Formula	Symmetry	Functional	Result
MnScWO6	P42nm	ML-r²SCAN+U	mean sound speed 4.13 km/s
Mn1 O6 Ti2 Zn1	P4_2mc	ML-r²SCAN+U and HSE06	largest longitudinal d 7.3 pC/N
BaPd2Ge2	C2/m	ML-r2SCAN	interband ε2 (0.5 eV) 20.5
Ca1 Sr1 Te2	P4/mmm	ML-r²SCAN with spin–orbit coupling	valence spin splitting coefficient α 0.0000 eV Å